ML-DFT-r2SCAN gives Ta₄Ti₃V₂W₃ (P6/mmm) a bulk elastic modulus of 195 GPa.